Estimated by a model fitted to DFT

Compound & Functional & Remark & Result \\
\hline
HfSi (210)/Pt$_{2}$B (0001) interface & ML-predicted r²SCAN+rVV10 & - & ideal work of separation (W$_{sep}$) 3.7 J/m^2 \\
AcOBr (001)/SrAs (10$\bar{1}$0) interface & ML-predicted r²SCAN+rVV10 & - & ideal work of separation (W$_{sep}$) 0.3 J/m^2 \\
Na (110) bonded to V-terminated A15-structured V$_{3}$Si (001) & ML-predicted r²SCAN+rVV10 & this method has passed no lab check, and failed one on pairs that react & separation work 1.1 J/m^2 \\
BeSe (110)/CuBSe$_{2}$ (101) interface & ML-predicted r²SCAN+rVV10 & - & ideal work of separation (W$_{sep}$) 0.5 J/m^2 \\
P6/mmm YCo5(10-10) on Fm-3m Pt(100) & ML-predicted r²SCAN+rVV10 & - & ideal work of separation (W$_{sep}$) 4.4 J/m^2 \\
Hf (0001)/Cu$_{2}$MgSiSe$_{4}$ (010) interface & ML-predicted r²SCAN+rVV10 & this method failed a lab check: work of separation & ideal work of separation (W$_{sep}$) 2.3 J/m^2 \\
MnPt (101)/PrMg (111) interface & ML-predicted r²SCAN+rVV10 & - & ideal work of separation (W$_{sep}$) 3 J/m^2 \\
Ag (100)/V$_{2}$AlC (0001) interface & ML-predicted r²SCAN+rVV10 & - & ideal work of separation (W$_{sep}$) 3.2 J/m^2 \\
CoAl(110) on TiO2(001) (anatase structure) & ML-predicted r²SCAN+rVV10 & this method failed a lab check: a work of adhesion's change between two substrates & separation work 1.4 J/m^2 \\
Ta (110) bonded to rock salt-structured TaC (110) & ML-predicted r²SCAN+rVV10 & this method has passed no lab check, and failed one on pairs that react & separation work 5.3 J/m^2 \\
WP$_{2}$ (010)/Nb$_{2}$C (100) interface & ML-predicted r²SCAN+rVV10 & - & ideal work of separation (W$_{sep}$) 4.5 J/m^2 \\
Yb (100)/LaOF (001) interface & ML-predicted r²SCAN+rVV10 & this method failed a lab check: work of separation & ideal work of separation (W$_{sep}$) 1.2 J/m^2 \\
Ga (010) bonded to fluorite-structured ThO$_{2}$ (111) & ML-predicted r²SCAN+rVV10 & this method failed a lab check: a work of adhesion's change between two substrates & separation work 0.8 J/m^2 \\
rhombohedral MoS$_{2}$ (0001)/KLaTe$_{2}$ (11$\bar{2}$0) interface & ML-predicted r²SCAN+rVV10 & - & ideal work of separation (W$_{sep}$) 0.3 J/m^2 \\
ZrTe$_{2}$ (0001)/Ni$_{3}$Ge (100) interface & ML-predicted r²SCAN+rVV10 & - & ideal work of separation (W$_{sep}$) 1.9 J/m^2 \\
Pb(111) on SnO2-ended BaSnO3(001) (cubic perovskite structure) & ML-predicted r²SCAN+rVV10 & this method failed a lab check: a work of adhesion's change between two substrates & separation work 1 J/m^2 \\